{"formula": "LaH₃O₃", "sg": "P2₁/c", "xc": "ML-HSE", "predicted VBM–CBM gap [eV]": 6.4}
{"formula": "YNb₂In", "sg": "Cmcm", "xc": "ML-r2SCAN, quasi-harmonic to first order", "direction-averaged linear expansion coefficient αL(300 K) computed with the r2SCAN functional [×10⁻⁶ K⁻¹]": 9}
{"formula": "h-BN monolayer/Sc(0001)", "xc": "ML-r2SCAN+rVV10 with HSE06 band edges", "remark": "this method failed a lab check", "electron barrier height [eV]": 1.6}
{"formula": "K₃Bi₃PuS₈", "sg": "R-3m", "xc": "ML-HSE", "E_form [eV per atom]": -1.0}
{"formula": "Ni(Au) alloy at 700 K", "xc": "ML-r²SCAN", "GB segregation free energy [eV]": -0.6}
{"formula": "ZnSiN2", "sg": "Pna21", "case": "N vacancy", "xc": "ML-DD-RSH-CAM", "remark": "further charges may be stable", "(0/−1) CTL above the VBM [eV]": 4.6}
{"formula": "Hf3C2N", "sg": "P3m1", "case": "(01-12) surface", "xc": "ML-RPBE", "H adsorption energy (RPBE) [eV]": -0.1}
{"formula": "non-crystalline Si₇Ge₁₀Te₈₃", "xc": "ML-r2SCAN+D3", "remark": "a learned potential made the glass", "predicted Eg (without band tails) [eV]": 1.0}
{"formula": "WS₂ monolayer/TiN(110)", "xc": "ML-r2SCAN+rVV10 with HSE06 band edges", "remark": "this method failed a lab check", "electron barrier height [eV]": 0.3}
{"formula": "β-In₂O₃/β-Al₀.₅In₀.₅GaO₃ heterojunction, coherently strained to (001)-oriented β-Al₀.₅Ga₁.₅O₃", "xc": "an ML model of a dielectric-dependent hybrid + spin-orbit coupling", "remark": "this method failed a lab check", "CBO (second layer − the first layer) [eV]": 1.2}
{"formula": "CaNbPd₆", "sg": "P4/mmm", "case": "(001) facet", "xc": "ML-r²SCAN", "work function Φ [eV]": 3.1}
{"formula": "crystalline IrPt on amorphous HfSiO4 with 2 O/nm² between them", "xc": "ML-r²SCAN", "remark": "a learned potential made the glass", "unrelaxed W_sep [J/m2]": 1.0}
{"formula": "Cd₄Al₆Se₁₃", "sg": "I-43m", "xc": "ML-HSE", "predicted VBM–CBM gap [eV]": 2.8}
{"formula": "fcc Ag(111) contact on monoclinic NdS₂(100)", "xc": "ML-r2SCAN+rVV10 with HSE06 band edges", "remark": "this method failed a lab check; 4f levels left out", "electron barrier height [eV]": -0.3}
{"formula": "Sr₆Gd₂Ti₄O₁₇", "sg": "P6₃/mmc", "xc": "ML-r²SCAN", "electron effective mass m* [mₑ]": 1.9}
{"formula": "Pt₁₂SeMn₃", "sg": "P4/mmm", "xc": "ML-r²SCAN", "predicted VBM–CBM gap [eV]": 0.0}
{"formula": "a-Nb₇₇P₁₀C₆B₇", "xc": "ML-r²SCAN", "remark": "a learned potential made the glass", "formation energy per atom [eV per atom]": -0.2}
{"formula": "FeNi3Pd9N2O18", "sg": "P213", "xc": "ML-r2SCAN+U", "remark": "without LO-TO splitting", "maximum zone-center phonon frequency (no LO-TO splitting) [cm⁻¹]": 862}
{"formula": "non-crystalline 82ZnO–13WO₃–5SiO₂ (mol%)", "xc": "ML-r2SCAN+rVV10", "remark": "a learned potential made the glass", "Young modulus [GPa]": 79}
{"formula": "Sc₃GaO₆", "sg": "R-3", "case": "substitutional Mg on the Sc site", "xc": "an ML model of the study of a defect (r2SCAN, against HSE06's band edges, with one trapped carrier's self-interaction removed)", "remark": "further charges may be stable", "E_f(defect) at EF = (EV + EC)/2 for the most favorable chemical potentials [eV]": -0.1}
{"formula": "fcc Cu", "case": "dilute Bi solute", "xc": "ML-r²SCAN", "heat of solution with respect to the pure elemental solute [eV]": 1.9}
{"formula": "Cu5FeS4", "sg": "R3m", "case": "Al on Cu's site, in the growth that favours it most", "xc": "ML-r2SCAN+rVV10 with HSE06 band edges", "remark": "further charges may be stable", "formation energy (EF = Eg/2) [eV]": 1.9}
{"formula": "K₃Al₂As₃", "sg": "P2₁/m", "case": "substitutional Ca on the K site, in the growth that favours it most", "xc": "ML-r2SCAN+rVV10 with HSE06 band edges", "remark": "further charges may be stable", "formation energy (EF = Eg/2) [eV]": 0.6}
{"formula": "KPbInCl6", "sg": "P-31c", "xc": "ML-HSE", "predicted VBM–CBM gap [eV]": 4.7}
{"formula": "LaGaO₃/KTa₀.₅Nb₀.₅O₃ heterojunction, coherently strained to (001)-oriented AgTaO₃", "xc": "an ML model of a dielectric-dependent hybrid + spin-orbit coupling", "remark": "this method failed a lab check", "VBO (first layer − the second layer) [eV]": 0.0}
{"formula": "HoNbCu₄", "sg": "P6/mmm", "xc": "ML-GGA-PBEsol", "resistivity ρ at 300 K [μΩ cm]": 23}
{"formula": "Rh₂PdInB", "sg": "P4/mmm", "xc": "ML-r²SCAN", "shear modulus of elasticity [GPa]": 79}
{"formula": "Cu₂B₂TeS₃", "sg": "C2", "xc": "ML-r²SCAN", "remark": "without LO-TO splitting", "maximum zone-center phonon frequency (no LO-TO splitting) [cm⁻¹]": 633}
{"formula": "Y₅Th₃AgRh", "sg": "P1", "xc": "ML-r2SCAN+rVV10", "predicted VBM–CBM gap [eV]": 0.0}
{"formula": "Zr₅PdPt₃", "sg": "P6₃/mcm", "xc": "ML-r²SCAN", "mean linear CTE at 300 K [×10⁻⁶ K⁻¹]": 9}
{"formula": "NaSrBe₄Ge₂C₆", "sg": "P4mm", "xc": "ML-r²SCAN", "predicted VBM–CBM gap [eV]": 0.0}
{"formula": "NaCeP₄O₁₂", "sg": "C2/c", "xc": "ML-r2SCAN+U and HSE06", "static dielectric constant ε0": 6.5}